ML-DFT-r2SCAN predicts that monoclinic YZrI$_7$ [P2$_1$] has a combined IR intensity of all vibrational modes of 1447 km/mol. ML-r2SCAN+U gives triclinic K$_4$Mn$_3$O$_6$ [P1] a pressure derivative of the band gap of 5 meV/GPa. ML-DFT-r2SCAN predicts that tetragonal CdGa$_2$MoN$_4$ [I$\bar{4}$2m] has a maximum phonon wavenumber of 786 1/cm. ML-r2SCAN+rVV10 gives the interface between Pt(001) and FeSi-structured CoSi(110) an interfacial distance of 1.31 Å.